Estimates, from a fitted model

Columns: ML-estimated highest zone-center phonon frequency [cm⁻¹]; ML-estimated bulk modulus [GPa]; ML-estimated heat of formation [eV atom⁻¹]; ML-estimated melting temperature [kelvin]
Ge2Sb2Se5: 230 44.3 -0.30 837
Gd0.17Y0.83PtMg: 260 87 -0.9 1561
K4IrO4: 660 36.0 -1.4 1056
Rb2Nd2Si3O10 (I4/mmm): 1000 73 -3.2 1609
Cs2KMgC6N6 (P21/c): 2000 17.0 -0.28 537
SrCaGeO4: 800 88 -2.9 2014
Ta2TiSe7: 300 38.9 -0.9 1390
Sr3LaTa3Os3O18: 870 138 -2.6 1787
CdP3Pt10: 380 212 -0.40 1434
BaSi2Ag2: 340 68 -0.30 1380
Y2AlC: 520 84 -0.54 1778
NbHgTe2: 230 43.2 -0.44 1211
FeH4CPO4: 3200 36.4 -1.3 696
La2Li0.4Cu0.6O4: 660 124 -3.1 1861
rubidium tetrachloroplatinate(II): 330 13.4 -1.6 777
Y2Pt2Sb: 190 114 -1.2 1911
BaFe2F8: 630 44.8 -3.0 988
Ge3Bi2S9: 440 24.1 -0.39 953
Sr2H2N2O9: 2500 40.8 -1.4 835
Pr2CrFeO6 (P2_1/c, No. 14): 690 175 -3.0 2212
Eu0.54Co3.6Rh0.4Sb12: 260 92 -0.23 1129
YB4Rh3O12: 1300 183 -2.2 1629
KAgSn2: 190 26.1 -0.19 724
RbBi(AsS3)2: 420 20.9 -0.44 803